| compound | space group | case | functional | remark | result |
|---|---|---|---|---|---|
| film of Cd (0001) on YAlO3 (001) | - | - | ML-r2SCAN+rVV10 with HSE06 band edges | - | electron barrier 3.31 eV |
| tetragonal MoSi2 (101) on a tetragonal BaTiO3 (100) substrate | - | - | ML-r2SCAN+rVV10 with HSE06 band edges | this method failed a lab check | electron barrier 0.16 eV |
| Zn3Mo2N4 | P3m1 | - | ML-DFT-r2SCAN | - | predicted band gap 0.00 eV |
| CaCd/amorphous SiO2 interface | - | - | ML-DFT-r2SCAN | a learned potential made the glass | unrelaxed work of separation 2.22 J/m² |
| non-crystalline (Si0.73Ti0.27)O2 | - | - | ML-r2SCAN+rVV10 | a learned potential made the glass | density 2.49 g/cm³ |
| orthorhombic Zr3SnO8 | Cmm2 | - | ML-DFT-HSE06 | - | electronic permittivity 4.25 |
| trigonal Hf3HgB4In | P3m1 | - | ML-DFT-r2SCAN | - | bulk modulus 151 GPa |
| monoclinic Zn2Ge2AsP3 | C2 | Al-on-Zn substitution (Al_Zn) | ML-DFT-HSE06 | further charges may be stable | transition level above valence band (+1/0) 1.75 eV |
| amorphous S76La16Ti8 oxide | - | - | an ML model of a learned potential | - | density 3.38 g/cm³ |
| HfH2–AlGaN2 (000-1) interface | - | - | ML-DFT-r2SCAN | - | interface energy 0.31 J/m² |
| cubic Nb4Ru7Ge6 | Im-3m | (310) slab | ML-RPBE | - | adsorption energy of S by RPBE -2.28 eV |
| CeAgTeS | R-3m | - | ML-DFT-HSE06 | - | predicted band gap 2.38 eV |
| triclinic Hf3ZrSe8 | P1 | Va_Se migration, ion charge: -2, path: the easiest | ML-r2SCAN on a learned potential's paths | - | migration barrier 1.75 eV |
| La4MgZn3Ag4As8 | Cc | - | ML-DFT-r2SCAN | - | electronic permittivity 15.3 |
| film of TiAl (101) on SrMoO4 (112) | - | - | ML-r2SCAN+rVV10 with HSE06 band edges | - | electron barrier 0.67 eV |
| cubic La4GeTeSe2 | F-43m | - | ML-DFT-HSE06 | - | predicted band gap 0.00 eV |
| DyBiN2 | Pnma | - | ML-r2SCAN, quasi-harmonic to first order | - | mean linear thermal expansion at 300 K by r2SCAN 7.8 10⁻⁶/K |
| tetragonal ZrTi3InSb | P4/mmm | (113) slab | an ML model of the study of adsorption in HSE06 (starting from r2SCAN's structures) | - | adsorption energy of N by HSE06 -2.97 eV |
| orthorhombic TaNb7Si6C5 | Immm | (010) slab | ML-r2SCAN+rVV10 | - | surface energy 1.82 J/m2 |
| non-crystalline As-Ba (37 at.% Ba, balance As) | - | - | ML-DFT-r2SCAN | a learned potential made the glass | static dielectric constant 18.0 |
| tetragonal OsInGa2 | P-421m | H in an interstitial position (H_i) | ML-r2SCAN with HSE06 band edges | further charges may be stable | transition level above valence band (0/-1) 1.03 eV |
| orthorhombic NaLiMgCl4 | Imma | (010) slab, from the bulk band edges | ML-r2SCAN+rVV10 | - | ionization potential 7.68 eV |
| rhombohedral HgAl4Sb4S | R3m | - | ML-r2SCAN+rVV10, quasi-harmonic to first order | - | mean linear thermal expansion at 300 K by r2SCAN 5.0 10⁻⁶/K |
| hexagonal YBi3 | P63/mmc | neutral vacant Y site (Va_Y), Y-rich | ML-DFT-r2SCAN | - | formation energy 2.76 eV |